Surrogate-model predictions

When P63/mmc WSe2(0001) on R-3c InF3(11-20) is calculated with ML-estimated r²SCAN+rVV10, the interfacial work of separation is 0.32 J m⁻².
We ran ML-estimated r²SCAN+rVV10 on Pnma Co2Si(001) on P42/nmc HfO2(001) (remark: this method failed a lab check: work of separation) and found that its interfacial work of separation is 1.33 J m⁻².
When Pm-3m HfRu(111) on R-3m RbDyO2(0001) is calculated with ML-estimated r²SCAN+rVV10 (remark: this method failed a lab check: work of separation), the interfacial work of separation is 0.43 J m⁻².
We ran ML-estimated r²SCAN+rVV10 on Pb(111) on a C(110) (diamond structure) substrate (remark: this method failed its lab check) and found that its interfacial work of separation is 2.14 J m⁻².
We ran ML-estimated r²SCAN+rVV10 on TiN(100) covered by NbGe2(10-10) and found that its interfacial work of separation is 1.73 J m⁻².
We ran ML-estimated r²SCAN+rVV10 on Fm-3m LaS(100) on I4/mcm Hf2Si(211) and found that its interfacial work of separation is 1.65 J m⁻².
When Ru(10-11) covered by MgAg(111) is calculated with ML-estimated r²SCAN+rVV10, the interfacial work of separation is 3.05 J m⁻².
When Co2B(110) covered by YAg(100) is calculated with ML-estimated r²SCAN+rVV10, the interfacial work of separation is 4.78 J m⁻².
We ran ML-estimated r²SCAN+rVV10 on Pnma BaCu2S2(101) on R-3m MgAl2Se4(0001) and found that its interfacial work of separation is 0.25 J m⁻².
We ran ML-estimated r²SCAN+rVV10 on Fm-3m ScB12(111) on Pm-3m PdCu3(111) and found that its interfacial work of separation is 4.2 J m⁻².
When Fm-3m SrS(100) on P42/mnm MnF2(100) is calculated with ML-estimated r²SCAN+rVV10, the interfacial work of separation is 0.67 J m⁻².
When SrSn2As2(0001) covered by Ti5Si3(10-10) is calculated with ML-estimated r²SCAN+rVV10, the interfacial work of separation is 1.61 J m⁻².
When SrCuAs(11-20) covered by Ir(110) is calculated with ML-estimated r²SCAN+rVV10 (remark: this method failed a lab check: work of separation), the interfacial work of separation is 3 J m⁻².
We ran ML-estimated r²SCAN+rVV10 on RuAl(110) covered by AuSn(10-11) and found that its interfacial work of separation is 2.82 J m⁻².
When P63/mmc Ti3Al(0001) on C2/c Ta2O5(100) is calculated with ML-estimated r²SCAN+rVV10 (remark: this method failed a lab check: work of separation), the interfacial work of separation is 2.93 J m⁻².
When GaAs(110) covered by CsCl(100) is calculated with ML-estimated r²SCAN+rVV10, the interfacial work of separation is 0.52 J m⁻².